Machine-learning estimates, not calculations

{"compound": "CoAl(100) on a NbAs(103) substrate", "method": "surrogate r2SCAN+rVV10", "W_sep [J/m^2]": 4.2}
{"compound": "Fd-3m YPt2(110) on Ama2 Sr2SnS4(100)", "method": "surrogate r2SCAN+rVV10", "remark": "this method failed a lab check: work of separation", "W_sep [J/m^2]": 1.5}
{"compound": "SmRh(110) on a MoSe2(0001) substrate", "method": "surrogate r2SCAN+rVV10", "remark": "this method failed a lab check: work of separation", "W_sep [J/m^2]": 1.1}
{"compound": "PtTe(0001) on a Ba2BiSbO6(0001) substrate", "method": "surrogate r2SCAN+rVV10", "remark": "this method failed a lab check: work of separation", "W_sep [J/m^2]": 0.4}
{"compound": "HgCdTe2(001) [zincblende (100)] on a DyNiSb(110) substrate", "method": "surrogate r2SCAN+rVV10", "W_sep [J/m^2]": 1.1}
{"compound": "Ti3B4(001) on a TaB2(0001) substrate", "method": "surrogate r2SCAN+rVV10", "W_sep [J/m^2]": 4.3}
{"compound": "ZrB2(10-11) on a TaN(10-11) (P-62m) substrate", "method": "surrogate r2SCAN+rVV10", "W_sep [J/m^2]": 3.4}
{"compound": "Bi2Al4O9(100) on a RbGeI3(110) substrate", "method": "surrogate r2SCAN+rVV10", "W_sep [J/m^2]": 0.8}
{"compound": "NdPt2(100) on a Be(10-10) substrate", "method": "surrogate r2SCAN+rVV10", "W_sep [J/m^2]": 3.2}
{"compound": "ScAlO3(110) on a hexagonal BN(0001) substrate", "method": "surrogate r2SCAN+rVV10", "W_sep [J/m^2]": 0.4}
{"compound": "P41212 Ti5Si4(101) on Fm-3m RbBr(100)", "method": "surrogate r2SCAN+rVV10", "remark": "this method failed a lab check: work of separation", "W_sep [J/m^2]": 0.6}
{"compound": "ZrIr3(111) on a MgPdF6(01-12) substrate", "method": "surrogate r2SCAN+rVV10", "remark": "this method failed a lab check: work of separation", "W_sep [J/m^2]": 3}
{"compound": "Au(100) on a SrRuO3(010) substrate", "method": "surrogate r2SCAN+rVV10", "W_sep [J/m^2]": 1.4}
{"compound": "rhombohedral GeTe(11-20) on a LiCl(100) substrate", "method": "surrogate r2SCAN+rVV10", "W_sep [J/m^2]": 0.2}
{"compound": "Im-3m Ir3Ge7(100) on Fm-3m CaSe(100)", "method": "surrogate r2SCAN+rVV10", "remark": "this method failed a lab check: work of separation", "W_sep [J/m^2]": 1}
{"compound": "cubic CdSe(110) on an InGaSb2(100) [zincblende (110)] substrate", "method": "surrogate r2SCAN+rVV10", "W_sep [J/m^2]": 1}